This document contains no calculations or measurements, only machine-learned estimates of what each named method would give. Some random noise has been added.

For reference, the surrogate HSE06 binding energy (neutral pair relative to its separate neutral parts, positive if bound) for C at a site normally held by La immediately neighbouring a single Al vacancy in rhombohedral LaAlO3 is 6.7 eV.
[surrogate HSE06] The pair binding energy (energy of the isolated neutral defects minus that of the neutral pair) for the nearest-neighbour configuration of one P atom in place of a host O atom and the Pd-on-Ga substitution in Ga2O3 (C2/m) is 0.64 eV.
Surrogate r2SCAN predicts the work of separation (relaxed separated slabs minus the joined interface, per unit area, with the impurity on its preferred side) for a film of Sn(100) on Pd2Si(10-11) (Fe2P structure) with Cl at an areal density of 6.3 nm^-2 at the interface (remark: not checked against measurements) to be 0.1 J/m2.
For the pair binding energy (energy of the isolated neutral defects minus that of the neutral pair) for one Na atom in place of a host Si atom adjacent to interstitial Co in SiGe, ordered as zinc blende (the real alloy is random), the surrogate HSE06 value is about 2.19 eV.
For interstitial N at the buried interface of Y5Si3-covered Ge(001) (remark: an idealized interface), the best-site segregation energy expected from surrogate r2SCAN is -4.3 eV.
We consider SiGe containing one Fe atom in an interstitial position and a single N atom replacing Si as nearest neighbours, for which the surrogate HSE06 neutral-state binding energy is about 2.1 eV.
Entry for a layer of Ag(111) on a substrate of Ta-ended TaB2(0001) (aluminium diboride structure) with 6.9e14 S atoms per square centimetre sandwiched between them (remark: this method has passed no lab check, and failed one on pairs that react): surrogate r2SCAN+rVV10 interfacial work of separation = 1.2 J/m².
The surrogate HSE06 prediction for the complex binding energy (sum of the two neutral formation energies minus that of the neutral pair) of substitutional Mo on the Ge site with substitutional Mo as its nearest neighbour in germanium is 1.57 eV.
The predicted interfacial work of separation (both surfaces relaxed, impurity retained by the one that binds it more strongly) for the Ni(111)/MgGa2O4(001) (spinel structure) boundary decorated with 12.3 Cl atoms per square nanometre (remark: not checked against measurements), using surrogate r2SCAN, is 0.1 J/m².
Density functional theory with surrogate HSE06 puts the binding energy (drop in energy from two distant neutral defects to one neutral pair) for a defect pair in wurtzite AlN with the Pd interstitial next to the H_N substitutional defect at 6.0 eV.
For the neutral-state binding energy of a defect pair in β-Ga2O3 with C on the O sublattice next to Ni on the Ga sublattice, surrogate HSE06 yields 0.4 eV.
Turning to Sn(100) on Ti-ended Ti5Si3(0001) (Mn5Si3 structure) with 1.3e15 F atoms per square centimetre where the two meet (remark: this method has passed no lab check, and failed one on pairs that react), the surrogate r2SCAN+rVV10 relaxed work of separation amounts to 0.60 J/m2.
Checked the surrogate HSE06 defect-pair binding energy (all species neutral, positive for attraction) for a single F atom replacing O with a single O vacancy as its nearest neighbour in bixbyite Y2O3 and got 0.03 eV.
The work of adhesion (energy per area to part the interface into relaxed surfaces, leaving the impurity where the energy is lower) that surrogate r2SCAN assigns to a film of Cu(111) on rock salt-type LiF(110) with O at an areal density of 13.4 nm^-2 at the interface (remark: not checked against measurements) is 0.8 J/m2.
